Compound	Space group	Case	Theory	Remark	Result
amorphous Sb16Ga12Se72	-	-	ML-r2SCAN+rVV10	a learned potential made the glass	Young's modulus of elasticity 20.1 GPa
tetragonal Sr₅Bi₃F	#140	-	ML-r2SCAN and r2SCAN+rVV10	-	ε_s 22.3
Y3Cu3Ga	C2/m	-	ML-r²SCAN	-	shear modulus μ 23.7 GPa
hexagonal NbSe₂(0001) on rhombohedral Al₂O₃(01-12)	-	-	ML-r2SCAN+rVV10 with HSE06 band edges	this method failed a lab check	n-type barrier height 5.53 eV
amorphous Cr85W15 oxynitride with 76% N	-	-	ML-r2SCAN+rVV10	a learned potential made the glass	Young's modulus of elasticity 126 GPa
rhombohedral Y₃Mg₅Zr₃Sc₃In₂O₂₂	#146	-	ML-r²SCAN	-	r2SCAN electronic dielectric constant 4.30
tetragonal Rb₄SiTe₄	#137	-	ML-r2SCAN+rVV10	without LO-TO splitting	maximum zone-center phonon frequency (no LO-TO splitting) 340 cm⁻¹
tetragonal V₆Os₃O₈	#140	-	ML-r2SCAN+U	without LO-TO splitting	maximum zone-center phonon frequency (no LO-TO splitting) 683 cm⁻¹
ScAu3	Cmcm	(010) surface	ML-r²SCAN	-	work function 4.55 eV
a-AlZrOxNy (Al:Zr = 54:46, O:N = 66:34)	-	-	ML-r2SCAN+rVV10	a learned potential made the glass	per-atom formation energy -2.71 eV/atom
film of AgMg(110) on rhombohedral trifluoride-structured AlF₃(11−20)	-	-	ML-r2SCAN+rVV10 with HSE06 band edges	-	n-type barrier height 1.82 eV
orthorhombic K₂(NO₃)Br	#62	-	ML-HSE	-	predicted energy gap 5.01 eV
triclinic C₁₁H₁₈N₄O₂Te₂	#2	-	ML-r2SCAN+rVV10	-	hole effective mass 4.2 mₑ
Cs2BaPu2O7	I4/mmm	-	ML-r2SCAN+U	-	incompressibility 72 GPa
Ti3VIn2C2	P3m1	-	ML-GGA-PBEsol	-	electron-phonon resistivity at 300 K 21.2 μΩ cm
monoclinic Li₂Al₃FeCo₂O₁₀	#14	(11-1) slab	ML-r²SCAN	-	specific surface energy 1.60 J/m²